Output of a DFT surrogate for materials that may not exist

We ran ML-r2SCAN+rVV10 on the CuPd(110)/HfN(001) interface (remark: this method failed a lab check) and found that its ideal work of separation is 3.37 J m-2.
We ran ML-r2SCAN+rVV10 on the Ir(111)/Re-terminated ReB2(0001) interface (remark: this method failed a lab check) and found that its ideal work of separation is 5.86 J m-2.
When Li(110) on Ti-ended PbTiO3(100) (tetragonal perovskite structure) is calculated with ML-r2SCAN+rVV10 (remark: this method failed a lab check), the ideal work of separation is 1.93 J m-2.
We ran ML-r2SCAN+rVV10 on the Ni(111)/Al-terminated Ta2AlC(0001) interface (remark: this method failed a lab check) and found that its ideal work of separation is 4.52 J m-2.
We ran ML-r2SCAN+rVV10 on the W(110)/Ta-terminated Ta2N(0001) interface (remark: this method failed a lab check) and found that its ideal work of separation is 6.40 J m-2.
We ran ML-r2SCAN+rVV10 on the Pt(111)/Ni2B(101) interface (remark: this method failed a lab check) and found that its ideal work of separation is 4.27 J m-2.
When the Pd(111)/ZnO(11−20) interface is calculated with ML-r2SCAN+rVV10 (remark: this method failed a lab check), the ideal work of separation is 1.55 J m-2.
When CuAu(101) on Ti-ended Ti5Si3(10−11) (Mn5Si3 structure) is calculated with ML-r2SCAN+rVV10 (remark: this method failed a lab check), the ideal work of separation is 3.23 J m-2.
We ran ML-r2SCAN+rVV10 on AgMg(110) on HfSi(210) (FeB structure) (remark: this method failed a lab check) and found that its ideal work of separation is 2.04 J m-2.
We ran ML-r2SCAN+rVV10 on the Ti(0001)/rutile-structured TiO2(110) interface (remark: this method failed a lab check) and found that its ideal work of separation is 3.63 J m-2.
When W(110) on TaN(10−11) (ε-TaN structure) is calculated with ML-r2SCAN+rVV10 (remark: this method failed a lab check), the ideal work of separation is 4.24 J m-2.
When V(110) on KBr(001) (rock salt structure) is calculated with ML-r2SCAN+rVV10 (remark: this method failed a lab check), the ideal work of separation is 0.50 J m-2.
When the Mo(110)/polar orthorhombic hafnia-structured ZrO2(100) interface is calculated with ML-r2SCAN+rVV10 (remark: this method failed a lab check), the ideal work of separation is 2.22 J m-2.
We ran ML-r2SCAN+rVV10 on Co(0001) on Al-ended Nb2AlC(0001) (211 MAX structure) (remark: this method failed a lab check) and found that its ideal work of separation is 4.08 J m-2.
We ran ML-r2SCAN+rVV10 on the Cu3Au(111)/Ti2N(101) interface (remark: this method failed a lab check) and found that its ideal work of separation is 2.83 J m-2.
When Os(0001) on MoSi2(110) (molybdenum disilicide structure) is calculated with ML-r2SCAN+rVV10 (remark: this method failed a lab check), the ideal work of separation is 5.13 J m-2.
We ran ML-r2SCAN+rVV10 on the In(101)/YAlO3(001) interface (remark: this method failed a lab check) and found that its ideal work of separation is 0.73 J m-2.
We ran ML-r2SCAN+rVV10 on Bi(0001) on RuB2(210) (ruthenium diboride structure) (remark: this method failed a lab check) and found that its ideal work of separation is 1.21 J m-2.
When the Ca(111)/HfGeO4(112) interface is calculated with ML-r2SCAN+rVV10 (remark: this method failed a lab check), the ideal work of separation is 2.66 J m-2.
When Cu(111) on ZnTiO3(10−14) (ilmenite structure) is calculated with ML-r2SCAN+rVV10 (remark: this method failed a lab check), the ideal work of separation is 1.07 J m-2.
When the Cd(0001)/OsO2(101) interface is calculated with ML-r2SCAN+rVV10 (remark: this method failed a lab check), the ideal work of separation is 1.25 J m-2.
We ran ML-r2SCAN+rVV10 on the Ag(001)/Bi2O3(−101) interface (remark: this method failed a lab check) and found that its ideal work of separation is 0.64 J m-2.
We ran ML-r2SCAN+rVV10 on the Ir(001)/CaTiO3(001) interface (remark: this method failed a lab check) and found that its ideal work of separation is 1.54 J m-2.
When the Mo(110)/Nb-terminated Nb2AlC(0001) interface is calculated with ML-r2SCAN+rVV10 (remark: this method failed a lab check), the ideal work of separation is 5.43 J m-2.
When the Ni(111)/IrSi(010) interface is calculated with ML-r2SCAN+rVV10 (remark: this method failed a lab check), the ideal work of separation is 4.22 J m-2.
When the Pd(001)/SnO2(100) interface is calculated with ML-r2SCAN+rVV10 (remark: this method failed a lab check), the ideal work of separation is 1.45 J m-2.
When Nb(110) on PtSi(011) (MnP structure) is calculated with ML-r2SCAN+rVV10 (remark: this method failed a lab check), the ideal work of separation is 3.72 J m-2.
When the Mo(110)/YB-terminated YB2(11−21) interface is calculated with ML-r2SCAN+rVV10 (remark: this method failed a lab check), the ideal work of separation is 3.84 J m-2.
When the Ga(010)/SrHfO3(001) interface is calculated with ML-r2SCAN+rVV10 (remark: this method failed a lab check), the ideal work of separation is 1.17 J m-2.
When Be(0001) on WB(110) (α-MoB structure) is calculated with ML-r2SCAN+rVV10 (remark: this method failed a lab check), the ideal work of separation is 3.25 J m-2.
When the Cu(001)/quartz-structured SiO2(0001) interface is calculated with ML-r2SCAN+rVV10 (remark: this method failed a lab check), the ideal work of separation is 0.32 J m-2.
When Pt(001) on TaN-ended TaN(0001) (ε-TaN structure) is calculated with ML-r2SCAN+rVV10 (remark: this method failed a lab check), the ideal work of separation is 2.89 J m-2.